Approximate values: calculated results with some random noise added.

Evaluating the work of separation for a rhombohedral LaAlO$_{3}$(10-14)/orthorhombic SrTa$_{2}$O$_{6}$(100) stack with approximate r2SCAN+rVV10 gives 3.5 J/m².
Approximate HSE binding energy (positive if they attract) (between neutral defects) for As on Si's site next to a vacancy of C in 4H-SiC (P63mc): about 3.03 eV.
Here the hole barrier for Si(110) contacted by CoSb (remark: this method failed its lab check) is given by approximate r2SCAN with HSE06 band edges as 0.42 eV.
According to approximate r²SCAN, the solute-vacancy binding energy (positive if they attract) for diffusion of the Al$_{\mathrm{Au}}$-v$_{\mathrm{Au}}$ complex in Au (gold) equals 0.09 eV.
The partition energy (inside AlN less inside GaN) that approximate r²SCAN assigns to a substitutional Zn impurity (Al or Ga site) at the AlN/GaN(0001) interface (2.85×10¹⁴ atoms/cm²) is about 0.23 eV.
The approximate HSE number for the segregation energy (from the interior of Si) of Pb substituting for Ge or Si at the Si$_{0.5}$Ge$_{0.5}$/Si(110) heterointerface (1.19×10¹⁴ atoms/cm²) (remark: the alloy is an ordered stand-in) is -0.01 eV.
The transition level above valence band (0/-1) that approximate HSE assigns to P on Si's site next to a vacancy of Si in beta-Si3N4 (P63/m) (remark: the host may rearrange around P_Si–v_Si(0); the host may rearrange around P_Si–v_Si(-1); P_Si–v_Si can rearrange into a lower defect) is 1.46 eV.
Our approximate r²SCAN estimate of the segregation energy per defect for a Σ11(113) grain boundary in Co with S for its roomy atom is -0.50 eV.
In the approximate HSE description of S in place of Ge or Si at the interface of Si0.5Ge0.5 on Si(110) (1.19×10¹⁴ per cm²) (remark: the alloy is an ordered stand-in), the segregation energy (from the interior of Si0.5Ge0.5) is about 0.10 eV.
Evaluating the binding energy (positive if they attract) (Be_Ga(0) + Zn_Ga(-1) → Be_Ga–Zn_Ga(-1)) for a pair made of Be substituting for Ga and Zn substituting for Ga in GaN (gallium(III) nitride) with approximate HSE gives 0.24 eV.
With approximate HSE, the binding energy (positive if they attract) (C_B(+1) + C_B(+1) → C_B–C_B(+2)) for a pair made of C substituting for B and C substituting for B in cubic boron nitride is about -0.74 eV.
The approximate HSE segregation energy (from the interior of In0.25Ga0.75N) for Cd in place of Ga or In at the interface of In0.25Ga0.75N on GaN(0001) (2.85×10¹⁴ per cm²) (remark: a nearly equal site gives another shift) is about -0.01 eV.
Note that the approximate HSE metastable transition level below conduction band (+2/+1) for a pair made of Cl substituting for O and Y substituting for Zr in monoclinic zirconium oxide (remark: the host may rearrange around Cl_O–Y_Zr(+2)) is 3.86 eV.
System: an InP/AlAs$_{0.25}$P$_{0.3125}$Sb$_{0.4375}$ heterostructure, strained to InP (001); functional: approximate HSE06+SOC; hole barrier from the first layer into the second: -0.2 eV.
